These calculated values have been blurred a little, so none is exact.

Next is diffusion of Al-site Be via Al vacancies in θ-aluminium oxide (q = -4) (remark: The guest and the vacancy have formal charges of one sign, so they may repel, and be kept together only by the definition), where approximate DFT-r2SCAN puts the upper bound for the barrier height of long-range 3-D migration at about 3.3 eV.
For the interfacial work of separation of a film of hexagonal PtSn(10-10) on tetragonal Fe2B(101), approximate r2SCAN+rVV10 yields 2.4 J/m2.
For Sn on the In site complexed with Zn on the In site in bixbyite indium sesquioxide (Ia-3, cubic), the transition level ε(0/1+) measured from the VBM at the approximate DFT-r2SCAN level of theory is -0.1 eV.
The energy at the substitutional site in the sixth Si atomic layer relative to the main interface site that approximate DFT-r2SCAN assigns to indium occupying Ge or Si lattice sites at the interface of germanium on (001)-oriented silicon (1.69 × 10¹⁴ atoms per square centimeter) is about 0.48 eV.
The approximate DFT-r2SCAN data give the 3D migration barrier for interstitial As diffusion in GaP (gallium(III) phosphide) (q = +1) as 1.38 eV.
